ML-r2SCAN+rVV10 with HSE06 band edges gives P4/mmm CoPt(101) on Pnma MoO3(100) (remark: this method failed a lab check) an n-type Schottky barrier height of 0.26 eV.

ML-r2SCAN+rVV10 with HSE06 band edges predicts that tetragonal Sr4As2O(101) contacted by cubic TaN(100) (remark: this method failed a lab check) has an n-type Schottky barrier height of 0.36 eV.